Approximate values from a learned model (not simulated directly).

Q: What does ML-r2SCAN give for a neutral Si vacancy in NaLu3Si2O9 in P21/c (Si-rich)?
A: The formation energy is 13.25 eV.

Q: What does ML-r2SCAN+U give for the v(O)^0 defect in CaNdCrTiO6 in Pc, monoclinic (O-rich)?
A: The formation energy is 5.84 eV.